Machine-learning estimates for materials that may not exist (not calculations)

According to ML-DFT-r2SCAN, ZrAu intermetallic (P4/nmm) has an electron-phonon resistivity at 300 K of 16 μΩ-cm.

According to ML-DFT-r2SCAN, Fe4Co6Si9Ni35Ge6 (P1) has an electron-phonon resistivity at 300 K of 44 μΩ-cm.

At the ML-DFT-r2SCAN level, Hf3NiGe3 (C2/m) shows an electron-phonon resistivity at 300 K of 73 μΩ-cm.

According to ML-DFT-r2SCAN, LaPd intermetallic (Pm-3m) has an electron-phonon resistivity at 300 K of 23 μΩ-cm.

At the ML-DFT-r2SCAN level, SmHfHg7Sb2Au3 (P4/nmm) shows an electron-phonon resistivity at 300 K of 51 μΩ-cm.

According to ML-DFT-r2SCAN, platinum thallium sulfide (Pt3Tl2S2) (R-3m) has an electron-phonon resistivity at 300 K of 62 μΩ-cm.

According to ML-DFT-r2SCAN, PtIn4 intermetallic (I4/mmm) has an electron-phonon resistivity at 300 K of 13 μΩ-cm.

According to ML-DFT-r2SCAN, Ca3Ti7B3C4N (Cmmm) has an electron-phonon resistivity at 300 K of 42 μΩ-cm.

At the ML-DFT-PBEsol level, europium ruthenium arsenide (EuRu2As2) (I4/mmm) shows an electron-phonon resistivity at 300 K of 29 μΩ-cm.

At the ML-DFT-PBEsol level, tungsten phosphide (W3P) (P42/n) shows an electron-phonon resistivity at 300 K of 126 μΩ-cm.

At the ML-DFT-r2SCAN level, Mg9Zn4Cu2 intermetallic (Fd-3m) shows an electron-phonon resistivity at 300 K of 15 μΩ-cm.

At the ML-DFT-PBEsol level, NiPt6Zn5 intermetallic (Immm) shows an electron-phonon resistivity at 300 K of 9 μΩ-cm.